Learned estimates of DFT results for real and hypothetical materials (not calculations):

crystalline Nb3TaN4 on amorphous SiO2 was studied in ML-r2SCAN meta-GGA (remark: a learned potential made the glass; this method failed a lab check), where its effective workfunction Φ_eff equals 4.70 eV.
largely disordered BeZr deposited on a-ZrO2, with 7 O/nm² at the interface was studied in ML-r2SCAN meta-GGA (remark: a learned potential made the glass; this method failed a lab check), where its effective workfunction Φ_eff equals 3.58 eV.
Nb3Lu deposited on a-ZrO2 was studied in ML-r2SCAN meta-GGA (remark: a learned potential made the glass; this method failed a lab check), where its effective workfunction Φ_eff equals 3.66 eV.
crystalline Al3W deposited on a-SiO2 was studied in ML-r2SCAN meta-GGA (remark: a learned potential made the glass; this method failed a lab check), where its effective workfunction Φ_eff equals 3.97 eV.
Within ML-r2SCAN meta-GGA, largely disordered Ni3Zr deposited on a-HfO2, with 4.5 O/nm² at the interface (remark: a learned potential made the glass; this method failed a lab check) is found to have an effective workfunction Φ_eff of 4.12 eV.
largely disordered PbTi on amorphous HfO2 was studied in ML-r2SCAN meta-GGA (remark: a learned potential made the glass; this method failed a lab check), where its effective workfunction Φ_eff equals 3.69 eV.
Within ML-r2SCAN meta-GGA, Lu3Zn deposited on a-Al2O3 (remark: a learned potential made the glass; this method failed a lab check) is found to have an effective workfunction Φ_eff of 3.42 eV.
FeTa on amorphous HfSiO4 with 7 O/nm² between them was studied in ML-r2SCAN meta-GGA (remark: a learned potential made the glass; this method failed a lab check), where its effective workfunction Φ_eff equals 4.56 eV.
Within ML-r2SCAN meta-GGA, Tl3Hf deposited on a-HfO2, with 2 O/nm² at the interface (remark: a learned potential made the glass; this method failed a lab check) is found to have an effective workfunction Φ_eff of 3.79 eV.
Within ML-r2SCAN meta-GGA, Mg3Nb deposited on a-HfO2 (remark: a learned potential made the glass; this method failed a lab check) is found to have an effective workfunction Φ_eff of 3.28 eV.
largely disordered LuCa on amorphous ZrO2 with 4.5 O/nm² between them was studied in ML-r2SCAN meta-GGA (remark: a learned potential made the glass; this method failed a lab check), where its effective workfunction Φ_eff equals 3.44 eV.
Within ML-r2SCAN meta-GGA, HfSi deposited on a-SiO2 (remark: a learned potential made the glass; this method failed a lab check) is found to have an effective workfunction Φ_eff of 3.87 eV.
Cr3Tl deposited on a-ZrO2 was studied in ML-r2SCAN meta-GGA (remark: a learned potential made the glass; this method failed a lab check), where its effective workfunction Φ_eff equals 4.10 eV.
Within ML-r2SCAN meta-GGA, crystalline Zr3PdN4 deposited on a-ZrO2 (remark: a learned potential made the glass; this method failed a lab check) is found to have an effective workfunction Φ_eff of 3.74 eV.
Nb3Pt deposited on a-Al2O3, with 2 O/nm² at the interface was studied in ML-r2SCAN meta-GGA (remark: a learned potential made the glass; this method failed a lab check), where its effective workfunction Φ_eff equals 4.10 eV.
Within ML-r2SCAN meta-GGA, NbSc on amorphous Al2O3 (remark: a learned potential made the glass; this method failed a lab check) is found to have an effective workfunction Φ_eff of 3.49 eV.
crystalline AlScN2 deposited on a-ZrO2 was studied in ML-r2SCAN meta-GGA (remark: a learned potential made the glass; this method failed a lab check), where its effective workfunction Φ_eff equals 3.69 eV.
Pt3Mo deposited on a-Al2O3, with 2 O/nm² at the interface was studied in ML-r2SCAN meta-GGA (remark: a learned potential made the glass; this method failed a lab check), where its effective workfunction Φ_eff equals 5.28 eV.
crystalline Nb3ScC4 deposited on a-ZrO2 was studied in ML-r2SCAN meta-GGA (remark: a learned potential made the glass; this method failed a lab check), where its effective workfunction Φ_eff equals 4.00 eV.
Within ML-r2SCAN meta-GGA, PtHf deposited on a-ZrO2 (remark: a learned potential made the glass; this method failed a lab check) is found to have an effective workfunction Φ_eff of 3.78 eV.
Within ML-r2SCAN meta-GGA, crystalline HfIrN2 deposited on a-HfSiO4 (remark: a learned potential made the glass; this method failed a lab check) is found to have an effective workfunction Φ_eff of 4.83 eV.
ZnCd deposited on a-HfO2, with 7 O/nm² at the interface was studied in ML-r2SCAN meta-GGA (remark: a learned potential made the glass; this method failed a lab check), where its effective workfunction Φ_eff equals 4.63 eV.
Within ML-r2SCAN meta-GGA, crystalline W3TaC4 deposited on a-ZrO2, with 7 O/nm² at the interface (remark: a learned potential made the glass; this method failed a lab check) is found to have an effective workfunction Φ_eff of 4.18 eV.
Pd3V deposited on a-ZrO2 was studied in ML-r2SCAN meta-GGA (remark: a learned potential made the glass; this method failed a lab check), where its effective workfunction Φ_eff equals 4.47 eV.